Estimated by a model fitted to DFT

surrogate HSE06 hybrid DFT predicts that a complex of an interstitial potassium atom and a sulfur-for-oxygen substitution in hafnium dioxide [Pca2_1] has a binding energy (positive if they attract) (S_O(+2) + K_i(+1) → S_O–K_i(+3)) of -0.05 eV. ML-HSE06 hybrid DFT gives a complex of an interstitial chlorine atom and a beryllium-for-aluminum substitution in α-aluminium oxide [R-3c] (remark: shallow levels aren't counted) a transition level above valence band (+1/0) of 1.22 eV. ML-estimated HSE06 hybrid DFT predicts that a complex of the zinc self-interstitial and an oxygen vacancy in zinc(II) oxide has a binding energy (positive if they attract) (v_O(+2) + Zn_i(+2) → v_O–Zn_i(+4)) of -1.57 eV. ML-r2SCAN meta-GGA predicts that manganese interstitial migration in 4H-silicon carbide (q=+3) has a migration barrier of 2.74 eV.